Rough figures, taken from calculations and perturbed at random.

Next is In substituting for Si in plane 5 (site 3, 4 Si neighbors) at the a-Ti<sub>0.50</sub>Si<sub>0.50</sub>/Si interface, sample 8, where approximate r2SCAN (VASP, unrelaxed, k points: 4, spin orbit: False) puts the dopant segregation energy referenced to the bulk at -0.1 eV.
The predicted E<sub>bind</sub> for neutral pair from neutral constituents (positive = bound) for N<sub>O</sub>-F<sub>i</sub> in bixbyite indium(III) oxide (remark: N_O–F_i(0) can rearrange into a lower defect; the host may rearrange around N_O–F_i(0); N_O–F_i can rearrange into a lower defect; F_i can rearrange into a lower defect), using approximate DFT-HSE06, is about 1.18 eV.
The predicted grain boundary segregation energy per defect for a Σ5(210) grain boundary in Ir with O in hole 2 and F for its roomy atom and B for its tight atom, in a 2-fold cell, using approximate LDA (Quantum ESPRESSO, on a learned potential's structure), is about -1.10 eV.
Evaluating the E<sub>bind</sub> for E<sub>F</sub> = E<sub>v</sub> + E<sub>g</sub>/2 (positive = bound) for B on C's site next to B on C's site in 3C-SiC (F-43m) with approximate DFT-HSE06 gives 0.2 eV.
At the approximate dielectric-dependent hybrid + spin-orbit coupling level, the E<sub>c</sub>(β-Al<sub>0.75</sub>In<sub>0.5</sub>Ga<sub>0.75</sub>O<sub>3</sub>) - E<sub>c</sub>(β-Al<sub>0.25</sub>In<sub>0.25</sub>Ga<sub>1.5</sub>O<sub>3</sub>) for β-Al0.25In0.25Ga1.5O3/β-Al0.75In0.5Ga0.75O3 on β-Al0.25In0.25Ga1.5O3(−201) is about -0.02 eV.
For As<sub>Si</sub>-C<sub>Si</sub> in alpha-quartz silicon dioxide, the E<sub>bind</sub> for neutral pair from neutral constituents (positive = bound) at the approximate DFT-HSE06 level of theory is about 0.8 eV.
With approximate r2SCAN+rVV10 with HSE06 band edges, the E<sub>v</sub>(GaSe) - E<sub>v</sub>(In<sub>2</sub>Se<sub>3</sub>-oct) for a bilayer with In2Se3-oct on top of GaSe (remark: this method failed a lab check: barrier for holes) is about 0.15 eV.
Q: What is the approximate r2SCAN+rVV10 work of separation per unit area for P6/mmm CoSn(0001) on P6/mmm SrPd5(0001)? A: 3.7 J/m2.
